Estimates, from a fitted model

For each compound: ML-estimated bulk modulus [GPa]; ML-estimated linear thermal expansion coefficient [10⁻⁶/K]; ML-estimated volume per atom [Å³ per atom]; ML-estimated melting temperature T_m [kelvins]
SbTe 38 17.2 32 850
AuErO4 130 10.2 12.9 1400
Pm-3n Nb3.71Si0.29 190 8.1 17.7 2200
R-3m Lu10S3 70 11.2 25 2000
Cc AgF5Te 21 24.9 15.3 530
RbMnO3 40 21.7 15.8 1100
BaTa2O6 130 7.1 13.7 2200
NaO6Re2 170 6.7 12.2 1500
Al2Co3Ni3S9 90 12.3 16.0 1300
Sm1.9Bi0.1Ir2O7 200 7.2 12.4 1900
BTi3 140 8.3 14.3 1900
Rb2PtF4 26 32.0 19.7 910
GeH6MnO6 64 15.3 8.6 740
HfO8S2 90 9.5 11.5 1100
V0.78Cr0.22 170 8.3 13.3 1900
O3Ta 150 3.4 12.2 2000
CePtIn5 78 15.8 24 1300
HoMn10V2 120 14.5 13.7 1400
Al2NdTe2 51 14.3 27 1400
Hf3N 160 6.7 17.2 2500
Al2Ba5Sb6 33 15.0 37 1400
P63/mmc Hf3Ru8V 240 8.2 15.3 2200
Cu7LaO12 180 9.6 10.0 1400
C2 Al3NdO6 150 7.8 11.2 2100